Estimates, from a fitted model

Columns: ML-estimated bandgap [eV]; ML-estimated highest phonon frequency [cm⁻¹]
Li2HfTe0.95Se0.05O6: 4.01 830
Na2H3Mo3N3O4: 1.78 2100
Cu0.2178O0.0022Bi2Se3: 0.65 190
Rb4Ag3Bi9S17: 1.02 280
Tl0.3Na0.7S: 2.14 370
Ti0.9Hf0.1O2: 3.16 840
RbB0.05In0.95Te3O8: 3.85 810
RbMg2BBr2O3: 6.60 1300